The ML-estimated dielectric constant ε_∞ characteristic of AuRb₂Br₅ is 4.56.

The ML-estimated dielectric constant ε_∞ characteristic of Cd2Si is 19.7.